A fitted model's guesses for known or invented materials

1. NbSe2 contact to 1L TiS3: ML-r²SCAN+rVV10 energy per unit area to separate the interface into unrelaxed slabs 0.3 J/m2
2. ordered Sr0.5Ca0.5Mg3 [#123]: ML-r2SCAN B0 29 GPa
3. BiCuSr2 [#63]: ML-r²SCAN+rVV10 estimated band gap 0.0 eV
4. RhVB3 (041) surface [#63]: ML-r2SCAN surface energy per unit area 2.2 J/m2